KMoSbO6 (112) (space group #46), from the bulk band edges by ML-HSE → CBM depth below vacuum 4.31 eV
Ba4ZrAs4 (010) (space group #64), from the bulk band edges by ML-r²SCAN+rVV10 → CBM depth below vacuum 1.68 eV
Fr3P2Cl9 (11-20) (space group #164), from the bulk band edges by ML-r²SCAN+rVV10 → CBM depth below vacuum 3.30 eV
GeOsSe (space group Pmn21), (010) surface, from the bulk band edges by ML-HSE → CBM depth below vacuum 4.29 eV